Q: What does ML-PBEsol+SOC give for hexagonal Nb₅Ge₃As in P6₃/mcm, No. 193?
A: The electrical resistivity at 300 K is 58 micro-ohm cm.

Task: estimate the ML-DFT (PBEsol) result for monoclinic titanium cobalt phosphide TiCo₃P₂ in C2/m, No. 12.
Answer: electrical resistivity at 300 K 116 micro-ohm cm

Q: What does ML-DFT (r2SCAN) give for tetragonal titanium zinc molybdenum carbide Ti₂ZnMoC₃ in P4/mmm, No. 123?
A: The electrical resistivity at 300 K is 49 micro-ohm cm.

Q: What does ML-DFT (r2SCAN) give for hexagonal lithium copper carbide Li₃Cu₂C₆ in P6/mmm, No. 191?
A: The electrical resistivity at 300 K is 10 micro-ohm cm.

Task: estimate the ML-DFT (r2SCAN) result for monoclinic intermetallic Na₆Tl₃In in P2₁/m, No. 11.
Answer: electrical resistivity at 300 K 68 micro-ohm cm

Task: estimate the ML-DFT (r2SCAN) result for orthorhombic Zn₅InSn₁₂Pt₄Rh₂ in Imm2, No. 44.
Answer: electrical resistivity at 300 K 39 micro-ohm cm

Task: estimate the ML-DFT (r2SCAN) result for tetragonal indium copper zinc oxide InCuZnO₂ in I4mm, No. 107.
Answer: electrical resistivity at 300 K 30 micro-ohm cm

Q: What does ML-DFT (r2SCAN) give for tetragonal intermetallic Tb₂Ga₂In in P4/mbm, No. 127?
A: The electrical resistivity at 300 K is 45 micro-ohm cm.

Task: estimate the ML-DFT (PBEsol) result for monoclinic Ta₅OPt in C2/m, No. 12.
Answer: electrical resistivity at 300 K 47 micro-ohm cm

Q: What does ML-PBEsol+SOC give for tetragonal Nb₃Zn₉SiPt in I4/mmm, No. 139?
A: The electrical resistivity at 300 K is 30 micro-ohm cm.

Task: estimate the ML-DFT (r2SCAN) result for FePd3 in P-6m2.
Answer: electrical resistivity at 300 K 6 micro-ohm cm

Q: What does ML-DFT (r2SCAN) give for tetragonal magnesium gallium arsenide MgGa₅As in P4/mmm, No. 123?
A: The electrical resistivity at 300 K is 20 micro-ohm cm.